| formula | symmetry | case | method | remark | result |
|---|---|---|---|---|---|
| LuGa7Al8As8P8 | P1 | As migration by the interstitial mechanism, charge: 2, path: the easiest | ML-HSE06 on a learned potential's paths | - | migration barrier 0.79 eV |
| Ba<sub>5</sub>TiH<sub>2</sub>O<sub>8</sub> | P4/nmm, no. 129 | - | ML-r2SCAN+U and HSE06 | - | static dielectric constant 26.5 |
| Ba<sub>0.5</sub>Ca<sub>0.5</sub>Zr<sub>0.75</sub>Sn<sub>0.25</sub>O<sub>3</sub>/Sr<sub>0.5</sub>Pb<sub>0.5</sub>HfO<sub>3</sub> heterojunction on Sr<sub>0.5</sub>Pb<sub>0.5</sub>HfO<sub>3</sub>(001) | - | - | an ML model of a dielectric-dependent hybrid + spin-orbit coupling | this method failed a lab check | hole barrier from the first layer into the second -1.35 eV |
| Hf<sub>3</sub>TiSi<sub>4</sub> | Cmcm, no. 63 | - | ML-r²SCAN | - | formation energy -0.83 eV/atom |